Estimates, from a fitted model

Columns: ML-estimated point of fusion [kelvins]; ML-estimated Young modulus [GPa]; ML-estimated volume per atom [Å^3]
Li1 N1 O4 S1 Y2 = 1538, 120, 12.89
ScI$_{3}$ (scandium triiodide) = 1009, 24, 38.3
Er3Tl9Sb2I24 = 733, 19, 40.9
Cs3InP2O8 = 1419, 56, 17.30
HfH4 = 1181, 140, 7.50
Br2 C1 (Pnma, orthorhombic) = 318, 12, 27.7
Cs4O7V2 (P21/c) = 1106, 30, 22.1
Ag2 La1 = 1154, 47, 24.0
Nb4GeB8O24 = 1300, 120, 11.72
C1 Os3 = 2565, 470, 11.98
CeRe2 (P63/mmc) = 2165, 120, 19.25
Ag1 Rh1 = 1529, 150, 15.23
Ba5 Hg19 = 811, 36, 27.4
Cs2PdBr4 = 734, 13, 41.8
Al1 Ca3 = 1024, 37, 33.4
DyTeS = 1611, 73, 25.9